Estimated by a model fitted to DFT

α-aluminium oxide, Zn–O defect pair (Zn_Al–O_i) | ML-estimated HSE | pair binding energy (positive = bound) for Zn_Al (q = -1) + O_i (q = -2) -> (Zn_Al–O_i) (q = -3): -0.52 eV
3C-carborundum, O–Na defect pair (O_C–Na_i) | ML-predicted HSE | pair binding energy (positive = bound) for O_C (q = 0) + Na_i (q = +1) -> (O_C–Na_i) (q = +1): 0.9 eV
cuprite (dicopper oxide), Ag–H defect pair (Ag_Cu–H_i) | ML-HSE (remark: shallow levels aren't counted) | (1+/0) level relative to the valence band maximum: 0.81 eV
monoclinic gallia, Li–Ga defect pair (Li_Ga–Ga_i) | ML-predicted HSE | pair binding energy (positive = bound) for Fermi level in the middle of the gap: 4.16 eV
α-quartz germanium oxide, Lu–vacancy defect pair (Lu_Ge–V_O) | ML-HSE (remark: shallow levels aren't counted) | (2+/1+) level relative to the valence band maximum: 0.82 eV
2H-aluminium nitride, Ca–N defect pair (Ca_Al–N_i) | ML-HSE | pair binding energy (positive = bound) for Ca_Al (q = -1) + N_i (q = -3) -> (Ca_Al–N_i) (q = -4): -0.8 eV
romarchite (stannous oxide), La–Ti defect pair (La_Sn–Ti_Sn) | ML-estimated HSE | pair binding energy (positive = bound) for La_Sn (q = -1) + Ti_Sn (q = 0) -> (La_Sn–Ti_Sn) (q = -1): 0.1 eV
InGaZnO4 (indium gallium zinc oxide) (space group P2/m), Ge–W defect pair (Ge_In–W_In), an ordered alloy | surrogate HSE | pair binding energy (positive = bound) for Ge_In (q = +1) + W_In (q = +3) -> (Ge_In–W_In) (q = +4): -0.68 eV
monoclinic hafnium dioxide (space group P21/c), B–W defect pair (B_Hf–W_Hf) | ML-estimated HSE (remark: shallow levels aren't counted) | (1+/0) level relative to the valence band maximum: 3.23 eV
quartz (silicon dioxide) (space group P3221), Ag–P defect pair (Ag_Si–P_Si) | ML-predicted HSE | pair binding energy (positive = bound) for Ag_Si (q = -2) + P_Si (q = +1) -> (Ag_Si–P_Si) (q = -1): 2.46 eV
cubic scandium(III) oxide, Ga–Zr defect pair (Ga_Sc–Zr_Sc) | estimated HSE (remark: shallow levels aren't counted) | (2+/1+) level relative to the valence band maximum: 0.16 eV
ZnS (zinc(II) sulfide) (space group F-43m), vacancy-mediated N diffusion on the S sublattice, zinc-blende, charge state 0 | estimated r²SCAN | migration barrier: 2.45 eV